Surrogate-model predictions

Compound	Space group	Case	Functional	Result
zinc-blende GaAs	-	C on As's site next to Li on Ga's site	estimated HSE06	binding energy (positive if they attract) (C_As(-1) + Li_Ga(0) → C_As–Li_Ga(-1)) 0.16 eV
wurtzite AlN	P63mc	Ca atom occupying an Al site paired with Se substituting for N	surrogate HSE06	complex binding energy for total charge 0 0.59 eV
wurtzite GaN	-	Ag atom occupying a Ga site next to Ba substituting for Ga	estimated HSE06	energy released by the reaction Ag_Ga(-2) + Ba_Ga(-1) → Ag_Ga–Ba_Ga(-3) -0.58 eV
HfO2	Pca21	Nb on Hf's site next to interstitial H	ML-estimated HSE06	complex binding energy with E_F at the host's own trapped hole's level -0.06 eV
α-quartz SiO2	-	C atom at an interstitial site beside Zr substituting for Si	surrogate HSE06	Fermi-level-dependent binding energy at the conduction band's bottom 1.09 eV
α-quartz GeO2	P3121	F on O's site next to interstitial Cr	ML-predicted HSE06	binding energy (positive if they attract) (F_O(+1) + Cr_i(0) → F_O–Cr_i(+1)) 1.8 eV
rhombohedral LaAlO3	-	C atom at an interstitial site beside Al substituting for O	surrogate HSE06	binding energy at E_F = the conduction band's bottom -0.42 eV
2H-MoS2	P63/mmc	Ga on Mo's site next to Se on S's site	estimated HSE06	energy lowering upon pairing, Ga_Mo(-2) + Se_S(0) → Ga_Mo–Se_S(-2) 0.04 eV
c-In2O3	-	nearest-neighbor pair of a F interstitial and Re in place of one In atom	surrogate HSE06	complex binding energy, Re_In(+2) + F_i(-1) → Re_In–F_i(+1) 0.89 eV
crystalline InGaZnO4, with Ga and Zn ordered in rows	-	one Sr atom in place of a host In atom and Sn substituting for In side by side	ML-estimated HSE06	neutral binding energy 2.93 eV
bulk 2H-WSe2	-	Cu on W's site next to interstitial C	ML-estimated HSE06	complex binding energy for total charge 0 2.33 eV
anatase TiO2	I41/amd	I occupying one O site in the first coordination shell of the Sc-on-Ti substitution	ML-estimated HSE06	equilibrium binding energy at the host's own trapped hole's level 0.3 eV